BaMgAg2Ni [Imm2] was studied in ML-r2SCAN meta-GGA, where its plasma frequency equals 4.16 eV.